two-layer GeO slab / ML-r2SCAN+rVV10 (remark: this method failed a lab check) / work of separation 0.44 J/m²